crystal	symmetry	theory	remark	result
Pt2Si3Cd	P4/mmm	ML-r2SCAN	-	free-carrier plasma frequency 5.40 eV
orthorhombic LaRh(010) on a cubic ScAl₃(100) substrate	-	ML-r2SCAN+rVV10	this method failed a lab check	interfacial work of separation 2.11 J/m²
amorphous silicon lanthanum yttrium oxide (La/(Si+La+Y) = 0.2, Y/(Si+La+Y) = 0.14)	-	an ML model of a learned potential	-	mass per unit volume 3.53 g/cc
a-Se-As-Sb-Hf (26 at.% As, 15 at.% Sb and 6 at.% Hf, balance Se)	-	ML-r2SCAN+rVV10	a learned potential made the glass	formation energy -0.22 eV atom⁻¹
TaNI₂	C2/m	ML-r2SCAN and r2SCAN+rVV10	-	static dielectric constant ε_0 15.1
La2GdO3	P-3m1	ML-r2SCAN+rVV10	-	estimated band gap 0.00 eV
Sc-Pt-Cu compound Sc₆PtCu₂	Immm	ML-r2SCAN	-	shear modulus G 30.1 GPa
C₈I₈Br₂CoN₄	P2₁	ML-HSE06	-	estimated band gap 2.93 eV